The following values are all machine-learning estimates of the named functional's results, rather than calculations or measurements. Some random noise has been added.

In the case of the amorphous Si0.6Ca0.4O1.16N0.29/SiGe(001) interface with Zn at an interstitial site (remark: an idealized interface; a learned potential made the glass), the dopant segregation energy (best interface site relative to the semiconductor interior, negative if the interface is preferred) from ML-predicted r2SCAN is -2.0 eV.
The ML-predicted r2SCAN data give the segregation energy per atom (most stable interface position minus a position inside the semiconductor) for interstitial B sitting between the CrGe (FeSi type) film and the Si(111) surface (remark: an idealized interface) as -3.59 eV.
For the interface segregation energy of a substitutional Mg atom placed at the amorphous Ta0.9Nb0.1O2.5-on-Si(001) interface (remark: an idealized interface; a learned potential made the glass), ML-predicted r2SCAN yields -2.0 eV.
The ML-predicted r2SCAN prediction for the dopant segregation energy (best interface site relative to the semiconductor interior, negative if the interface is preferred) of Te on the Si sublattice at the buried interface of PdGa (relaxed from COD 8103055)-covered Si(001) (remark: an idealized interface) is -1.9 eV.
For the dopant segregation energy of interstitial Ta at the buried interface of PtGe2-covered Si(110) (remark: an idealized interface), ML-predicted r2SCAN yields -1.7 eV.
If you need the segregation energy (minimum dopant energy over interface sites minus its energy within the semiconductor) for the Bi_Ge substitutional defect at the plane of contact between alpha-FeSi2 (tetragonal) and Ge(001) (remark: an idealized interface), ML-predicted r2SCAN gives about -1.94 eV.
The value we adopt for the ML-predicted r2SCAN segregation energy (best interface site versus semiconductor bulk, negative values favour pile-up) of Nb3Rh on Si(001) with S on a host lattice site at the interface (remark: an idealized interface) is -2.02 eV.
This section concerns an interstitial Mo atom at the plane of contact between TiNi2Ga (relaxed from COD 1522461) and Si(001) (remark: an idealized interface), whose interface segregation energy (referenced to the dopant inside the semiconductor, negative if the best interface site attracts it) in ML-predicted r2SCAN is -2.4 eV.
For the best-site segregation energy for the Mn_i defect sitting between the Nb3Ge film and the Si(111) surface (remark: an idealized interface), the ML-predicted r2SCAN value is -3.1 eV.
The ML-predicted r2SCAN result for the solute segregation energy (energy with the dopant at its preferred interface site less that with it in the semiconductor) of an interstitial Li atom sitting between the amorphous Al0.6Nd0.4O1.5 film and the Si(001) surface (remark: an idealized interface; a learned potential made the glass) is about -1.82 eV.
Question: For one Cl atom in an interstitial position at the plane of contact between FeGe and Ge(110) (remark: an idealized interface), what is the segregation energy (final minus initial energy as the dopant leaves the semiconductor interior for the best interface site) in ML-predicted r2SCAN? Answer: -2.9 eV.
For reference, the ML-predicted r2SCAN dopant segregation energy (positive if the dopant prefers the semiconductor interior to every interface site) for Ir (fcc) on SiGe(110) with the B interstitial at the interface (remark: an idealized interface) is -2.4 eV.
Applied to the Nb3Ge (A15)/Si(111) heterointerface hosting an interstitial N atom (remark: an idealized interface), ML-predicted r2SCAN gives the segregation energy per dopant atom as -3.45 eV.
For an interstitial Mn atom at the plane of contact between PtGe2 (CaCl2 type) and Si(110) (remark: an idealized interface), the interface segregation energy (referenced to the dopant inside the semiconductor, negative if the best interface site attracts it) at the ML-predicted r2SCAN level of theory is -1.5 eV.
Result for the Ru_i defect at the interface of TiAl2 (relaxed from COD 1528043) on Si(110) (remark: an idealized interface), ML-predicted r2SCAN level, best-site segregation energy: -1.91 eV.
For reference, the ML-predicted r2SCAN segregation energy per atom (most stable interface position minus a position inside the semiconductor) for amorphous Hf0.9Si0.1O1.45N0.36 on SiGe(001) with an extra Li atom between lattice sites at the interface (remark: an idealized interface; a learned potential made the glass) is about -1.92 eV.
Note on an interface between BaGe6 and Si(110) containing an extra Mo atom between lattice sites (remark: an idealized interface): interfacial segregation energy with ML-predicted r2SCAN is -1.0 eV.
ML-predicted r2SCAN puts the segregation energy for Al at a site normally held by Si at the SiGe(001) face beneath a layer of Yb (fcc) (remark: an idealized interface) at -0.62 eV.
